Machine-learning estimates for possibly hypothetical materials (not first-principles results).

We ran ML-r2SCAN+rVV10 on the bcc Na(100)/tetragonal NbP(103) interface, lattice match 2 (remark: this method failed a lab check) and found that its interface separation energy is 1.31 J/m².